Estimated by a model fitted to DFT

| formula | theory | remark | work of separation [J/m²] |
|---|---|---|---|
| film of Re(0001) on Ni2B(112) | ML-predicted r2SCAN+rVV10 | this method has passed no lab check, and failed one on pairs that react | 4.99 |
| I41/amd YSi2(001) on Fm-3m PtIn2(111) | ML-predicted r2SCAN+rVV10 | - | 1.46 |
| ZrS(001) on top of BiGaO3(100) | ML-predicted r2SCAN+rVV10 | this method failed a lab check: work of separation | 1.08 |
| film of Cu(111) on SnO2(110) | ML-predicted r2SCAN+rVV10 | this method failed a lab check: a work of adhesion's change between two substrates | 1.73 |
| Ta3Al2C(100) on top of SiO2(001) (P41212) | ML-predicted r2SCAN+rVV10 | this method failed a lab check: work of separation | 2.69 |
| Ru2Si(010) on top of ScS(100) | ML-predicted r2SCAN+rVV10 | - | 2.46 |
| PtF4(010) on top of NaCl(100) | ML-predicted r2SCAN+rVV10 | - | 0.39 |
| Rh(111) on top of ZrSe2(0001) | ML-predicted r2SCAN+rVV10 | this method failed a lab check: work of separation | 1.49 |